| crystal | symmetry | functional | result |
|---|---|---|---|
| ScCo2F9 | C2 | ML-HSE06 | electronic permittivity 2.56 |
| vanadium technetium silicide VTcSi4 | P6422 | ML-HSE06 | electronic permittivity 22.3 |
| barium yttrium selenide BaY2Se4 | Pnma | ML-r²SCAN and r²SCAN+rVV10 | electronic permittivity 6.13 |
| NaSmP2S6 | P21/c | ML-HSEsol | electronic permittivity 4.84 |
| lithium aluminum cobalt fluoride Li2AlCoF7 | P-1 | ML-r2SCAN | electronic permittivity 2.18 |
| RbNaB2Cl8 | R-3m | ML-HSE06 | electronic permittivity 2.43 |
| Li2CdZrS4 | I-42m | ML-r2SCAN | electronic permittivity by r2SCAN 4.70 |
| Na2Ba3V2O7Cl4 | C2/m | ML-r2SCAN | electronic permittivity 3.08 |
| BeAl4In7Ga7S28 | Cc | ML-HSE06 | electronic permittivity 5.20 |
| silver scandium zirconium selenide Ag3Sc3ZrSe8 | R-3m | ML-HSE06 | electronic permittivity 8.3 |
| strontium tungsten oxide Sr2W3O9 | Cc | ML-HSE06, on the structure from r²SCAN+U | electronic permittivity 6.99 |
| TlBa6In2Ta3O18 | I4/m | ML-r2SCAN | electronic permittivity by r2SCAN 4.49 |
| cesium strontium uranium sulfide Cs3Sr2US6 | C2/m | ML-r2SCAN | electronic permittivity by r2SCAN 4.28 |
| indium hafnium nitride InHf3N5 | P-1 | ML-r²SCANh | electronic permittivity 7.43 |
| lanthanum iron borate | R32 | ML-r²SCAN+U and HSE06 | electronic permittivity 3.90 |
| barium copper uranium oxide Ba2CuUO6 | P-1 | ML-PBEsol+U | electronic permittivity 5.51 |
| Zn2InAsN4 | Pmn21 | ML-r2SCAN | electronic permittivity by r2SCAN 6.02 |
| strontium tin sulfide Sr2SnS4 | Ama2 | ML-r²SCAN and r²SCAN+rVV10 | electronic permittivity 4.76 |
| CaP2O6 | C2/m | ML-r2SCAN | electronic permittivity 2.52 |
| Mg2Cd3Cu4Te2WO18 | P-1 | ML-HSE06, on the structure from r²SCAN+U | electronic permittivity in HSE06 4.14 |
| La6SmTlW2O18 | C2/m | ML-HSE06 | electronic permittivity 4.40 |
| ScGeF7 | P21 | ML-r2SCAN | electronic permittivity 2.32 |
| Ca2Al2Ge4O13 | P21/m | ML-r²SCAN and HSE06 | electronic permittivity 2.81 |
| K2GeTe2S | Cmc21 | ML-r2SCAN | electronic permittivity by r2SCAN 5.19 |
| rhodium tantalum oxide RhTa2O6 | P42/mnm | ML-r2SCAN | electronic permittivity by r2SCAN 7.63 |
| KZn2(AlO3)Cl2 | R32 | ML-HSE06 | electronic permittivity 2.39 |
| Ba2TiOF6 | Cc | ML-HSE06 | electronic permittivity 2.63 |
| SrMg3Te2Se2 | P2/c | ML-r2SCAN | electronic permittivity by r2SCAN 5.77 |
| Zn2S5Br | P31m | ML-r²SCANh | electronic permittivity 4.68 |
| BaGa2SiSe6 | P1 | ML-r2SCAN | electronic permittivity by r2SCAN 6.14 |
| Fe3O2(PO4)2 | P21/c | ML-r²SCAN+U and HSE06 | electronic permittivity 4.53 |
| KLiInAsO4 | I-4 | ML-r2SCAN | electronic permittivity by r2SCAN 3.32 |